These calculated values have been blurred a little, so none is exact

| Formula | Space group | Case | Theory | Remark | Result |
|---|---|---|---|---|---|
| 4H-carborundum | - | Ga(Si)–Ti(Si) center | approximate HSE06 | - | transition level above valence band (0/-1) -0.09 eV |
| hafnium(IV) oxide | Pca2_1, orthorhombic | Vac(Hf)–H(i) center | approximate HSE06 | the host may rearrange around v_Hf–H_i(+2); a lower state of v_Hf–H_i(+2) may be missing; the host may rearrange around v_Hf–H_i(+1) | transition level above valence band (+2/+1) 1.17 eV |